Values estimated by a neural network for known or invented materials (not calculations)

ML-DFT-r2SCAN run on tetragonal Y₄ScRu₅ (space group P4/mmm, #123) finished: colour CIELAB (L*) = 70
ML-DFT-r2SCAN run on tetragonal Fe₃Co₂Rh (space group P4/mmm, #123) finished: colour CIELAB (L*) = 78